Neither calculated nor measured, every value below is a machine-learned model's estimate of what the named method would find. Some random noise has been added.

Result for an overlayer of Ni(111) on rock salt-type ZrN(110) with H at 7.9 atoms per nm² at the buried interface (remark: this method has passed no lab check, and failed one on pairs that react), ML-predicted r2SCAN+rVV10 level, work of separation after relaxation: 2.5 J/m2.
In the case of an interface holding Si at 1/2 monolayer coverage between Pt(111) and ZrO2(001) (tetragonal zirconia structure) (remark: not checked against measurements), the relaxed film-substrate work of separation from ML-predicted r2SCAN is 1.0 J/m².
Within the ML-predicted r2SCAN+rVV10 approximation, the work of separation (relaxed, with the impurity staying on whichever surface gives the lower energy) for the Sn(100)/lithium niobate-type LiTaO3(11-20) interface after the addition of Cl at 7.4 atoms per nm² (remark: this method failed a lab check: a work of adhesion's change between two substrates) takes the value 0.9 J/m².
The impurity-modified work of separation for the Cr(110)/rock salt-type ZrN(110) interface after the addition of Zr at a coverage of 0.69 ML (remark: not checked against measurements), according to ML-predicted r2SCAN, is 3.2 J/m2.
The impurity-modified work of separation obtained with ML-predicted r2SCAN for Ag(111) deposited over an amount of Mg equivalent to 0.85 ML on rock salt-type TiN(110) (remark: not checked against measurements) is about 2.0 J/m².
